ML estimates for real and hypothetical materials (not simulated directly)

With ML-r²SCAN, we obtain for Ba2MnHfS5 in Cmc21 an energy separation to the next conduction band of the same spin of 0.29 eV.
Calculations on triclinic Li2V2Si5O13 in P-1 with ML-r²SCAN yield an energy separation to the next conduction band of the same spin of 0.66 eV.
Calculations on trigonal LiBaIrF6 in P-31c with ML-r²SCAN yield an energy separation to the next conduction band of the same spin of 0.01 eV.
With ML-r2SCAN+rVV10, we obtain for triclinic C12H28Cl2MnN4O10 in P-1 an energy separation to the next conduction band of the same spin of 0.16 eV.
With ML-r²SCAN, we obtain for tetragonal LiGdW2O8 in I-4 an energy separation to the next conduction band of the same spin of 0.08 eV.
With ML-r2SCAN+rVV10, we obtain for monoclinic C16H16BrMnN2O3 in P2_1 an energy separation to the next conduction band of the same spin of 0.00 eV.
With ML-r2SCAN+U, we obtain for rhombohedral SrNi(CO3)2 in R-3 an energy separation to the next conduction band of the same spin of 0.11 eV.
With ML-r2SCAN+U, we obtain for trigonal LaCrWO6 in P-31c an energy separation to the next conduction band of the same spin of 0.03 eV.
With ML-r2SCAN+rVV10, we obtain for monoclinic C10H12CoSe2O6S in C2/c an energy separation to the next conduction band of the same spin of 0.03 eV.
With ML-r2SCAN+U, we obtain for monoclinic BeFe4F12 in C2/m an energy separation to the next conduction band of the same spin of 0.04 eV.
With ML-r2SCAN+rVV10, we obtain for Zr2VSe2S4 in Cm an energy separation to the next conduction band of the same spin of 0.06 eV.
With ML-r2SCAN+rVV10, we obtain for Ho2CrO2S4 in P-1 an energy separation to the next conduction band of the same spin of 0.15 eV.
With ML-r2SCAN+U, we obtain for BaCr(AsO4)2 in P21 an energy separation to the next conduction band of the same spin of 0.39 eV.
Calculations on triclinic La6CuSn2S14 in P1 with ML-r²SCAN yield an energy separation to the next conduction band of the same spin of 1.43 eV.
With ML-r2SCAN+U, we obtain for Ni4V(SO4)6 in R-3 an energy separation to the next conduction band of the same spin of 0.13 eV.
With ML-r2SCAN+U, we obtain for monoclinic SrCr(PO4)2 in C2/m an energy separation to the next conduction band of the same spin of 2.86 eV.
With ML-r²SCAN, we obtain for rhombohedral Gd2Y3Sc27O48 in R-3 an energy separation to the next conduction band of the same spin of 0.02 eV.
Calculations on triclinic VS2O7 in P-1 with ML-r2SCAN+U yield an energy separation to the next conduction band of the same spin of 0.04 eV.
With ML-r2SCAN+rVV10, we obtain for monoclinic UBiSbS6 in P2_1/c an energy separation to the next conduction band of the same spin of 0.00 eV.
Calculations on trigonal Fr2ReF6 in P-3m1 with ML-r²SCAN yield an energy separation to the next conduction band of the same spin of 0.01 eV.
Calculations on monoclinic Fe7As3O16 in P2_1 with ML-r2SCAN+U yield an energy separation to the next conduction band of the same spin of 0.02 eV.
With ML-r2SCAN+rVV10, we obtain for monoclinic RbCd2PuBr8 in P2/m an energy separation to the next conduction band of the same spin of 0.05 eV.
Calculations on monoclinic La2CoSnO6 in P2_1/c with ML-r2SCAN+U yield an energy separation to the next conduction band of the same spin of 0.00 eV.
With ML-r²SCAN, we obtain for triclinic Li3NpCr2S6 in P1 an energy separation to the next conduction band of the same spin of 0.14 eV.
Calculations on triclinic Y16CrMo15O48 in P-1 with ML-r2SCAN+U yield an energy separation to the next conduction band of the same spin of 0.04 eV.
Calculations on CsRb2CoO2 in P2/c with ML-r²SCAN yield an energy separation to the next conduction band of the same spin of 0.08 eV.
Calculations on ReHg2WS4O16 in Cmc21 with ML-r2SCAN+U yield an energy separation to the next conduction band of the same spin of 0.02 eV.
Calculations on Ba2Eu2ZnPbO8 in P-1 with ML-r²SCAN yield an energy separation to the next conduction band of the same spin of 0.01 eV.
With ML-r2SCAN+U, we obtain for NiSiO4 in Cm an energy separation to the next conduction band of the same spin of 0.14 eV.
Calculations on monoclinic CuNiNb4O12 in C2 with ML-r2SCAN+U yield an energy separation to the next conduction band of the same spin of 1.04 eV.
Calculations on Li3Hg2US6 in C2/m with ML-r²SCAN yield an energy separation to the next conduction band of the same spin of 0.03 eV.